Machine-learning estimates, not calculations

crystal & method & remark & work per unit area to separate the interface into two free surfaces [J/m^2] \\
\hline
rhombohedral Bi$_4$Se$_3$(0001) grown on zircon-type TbVO$_4$(100) & ML-r2SCAN+rVV10 & this method failed a lab check: work of separation & 0.4 \\
WC-type ZrTe(10$\bar{1}$0) grown on antiperovskite Ti$_3$InN(100) & ML-r2SCAN+rVV10 & - & 1.4 \\